Estimates for ideal, clean interfaces

ML-r2SCAN+rVV10 gives Zn(0001) deposited on Hf$_{5}$Si$_{3}$(0001) a work of separation of 3 J/m². ML-r2SCAN+rVV10 gives YB$_{2}$(10$\bar{1}$1) deposited on TaGe$_{2}$(10$\bar{1}$1) a work of separation of 2.5 J/m². ML-r2SCAN+rVV10 gives TaN(11$\bar{2}$0) (P$\bar{6}$m2) deposited on Co$_{2}$Si(100) a work of separation of 4.2 J/m². ML-r2SCAN+rVV10 gives CuAu(101) on Mo2C(110) (ζ-Fe2N structure) (remark: this method has passed no lab check, and failed one on pairs that react) a work of separation of 3.2 J/m². ML-r2SCAN+rVV10 predicts that As$_{2}$S$_{3}$(010) deposited on Mg$_{2}$Sn(111) has a work of separation of 0.6 J/m². ML-r2SCAN+rVV10 gives Ta(110) deposited on TbAs(100) a work of separation of 2.6 J/m². ML-r2SCAN+rVV10 gives TiAlN$_{2}$(001) [rock salt (100)] deposited on YGe(111) a work of separation of 1.8 J/m². ML-r2SCAN+rVV10 gives Sr(0001) deposited on Sb$_{2}$Te$_{3}$(0001) (remark: this method failed a lab check: work of separation) a work of separation of 1.5 J/m². ML-r2SCAN+rVV10 predicts that HgCdTe$_{2}$(100) [zincblende (110)] deposited on NdPO$_{4}$(001) has a work of separation of 0.4 J/m². ML-r2SCAN+rVV10 predicts that the La(001)/HfC(110) interface (remark: this method has passed no lab check, and failed one on pairs that react) has a work of separation of 3.6 J/m². ML-r2SCAN+rVV10 gives Tb(0001) deposited on Ca$_{3}$BN$_{3}$(110) (remark: this method failed a lab check: work of separation) a work of separation of 1.7 J/m². ML-r2SCAN+rVV10 gives Ti$_{6}$O(0001) deposited on LaMg$_{3}$(111) a work of separation of 2.7 J/m².